Properties predicted by machine learning for real and hypothetical materials:

amorphous 57.8Al2O3-27.6MgO-10.3Ta2O5-4.3La2O3 (mol%) | ML-r²SCAN (remark: a learned potential made the glass) | static dielectric constant: 11.1
amorphous 76.5SiO2-15.4Al2O3-8B2O3 (mol%) | ML-r²SCAN (remark: a learned potential made the glass) | static dielectric constant: 4.38
amorphous Ta45Si35Ti10B10 oxynitride with 45% N | ML-r²SCAN (remark: a learned potential made the glass) | static dielectric constant: 14.8
a-Ge25Zn2Se73 | ML-r²SCAN (remark: a learned potential made the glass) | static dielectric constant: 7.9
amorphous Al41Si22Hf20Zr17 oxide | ML-r²SCAN (remark: a learned potential made the glass) | static dielectric constant: 11.2
amorphous Al74Ti26 oxide | ML-r²SCAN (remark: a learned potential made the glass) | static dielectric constant: 12.6
a-Y0.88Si0.12O0.748N0.541 | ML-r²SCAN (remark: a learned potential made the glass) | static dielectric constant: 19.9
amorphous Ta55Si24Zr15Ga6 oxide | ML-r²SCAN (remark: a learned potential made the glass) | static dielectric constant: 13.2
a-Si0.71Mg0.2Ca0.09O1.181N0.353 | ML-r²SCAN (remark: a learned potential made the glass) | static dielectric constant: 7.12
amorphous 46.9SiO2-33.5ZrO2-11.7La2O3-7.8TiO2 (mol%) | ML-r²SCAN (remark: a learned potential made the glass) | static dielectric constant: 13.8
amorphous In59Al24Zn12W5 oxide | ML-r²SCAN (remark: a learned potential made the glass) | static dielectric constant: 14.6
a-P40Se60 | ML-r²SCAN (remark: a learned potential made the glass) | static dielectric constant: 9.8
amorphous Ta56Al29B15 oxide | ML-r²SCAN (remark: a learned potential made the glass) | static dielectric constant: 12.0
amorphous 58PbO-19.7HfO2-18.7TiO2-3.6Bi2O3 (mol%) | ML-r²SCAN (remark: a learned potential made the glass) | static dielectric constant: 22.2
amorphous 73.4SiO2-15.2Ga2O3-11.4Nb2O5 (mol%) | ML-r²SCAN (remark: a learned potential made the glass) | static dielectric constant: 6.30
amorphous 84SnO2-16HfO2 (mol%) | ML-r²SCAN (remark: a learned potential made the glass) | static dielectric constant: 15.2
amorphous In55Zn23S22 oxide | ML-r²SCAN (remark: a learned potential made the glass) | static dielectric constant: 12.8
amorphous 54.5Al2O3-24.1Na2O-21.4ZrO2 (mol%) | ML-r²SCAN (remark: a learned potential made the glass) | static dielectric constant: 9.2
amorphous 92TiO2-8ZrO2 (mol%) | ML-r²SCAN (remark: a learned potential made the glass) | static dielectric constant: 31.9
amorphous Si76Ta24 oxide | ML-r²SCAN (remark: a learned potential made the glass) | static dielectric constant: 5.79
amorphous C53Si47 at 2.487 g/cm³ | ML-r²SCAN (remark: a learned potential made the glass) | static dielectric constant: 12.0
amorphous Fe60Si31Y9 oxide | ML-r²SCAN (remark: a learned potential made the glass) | static dielectric constant: 10.4
a-Zn0.65Ta0.35O0.581N0.629 | ML-r²SCAN (remark: a learned potential made the glass) | static dielectric constant: 18.7
amorphous 50.5SiO2-41.9BaO-7.5B2O3 (mol%) | ML-r²SCAN (remark: a learned potential made the glass) | static dielectric constant: 9.1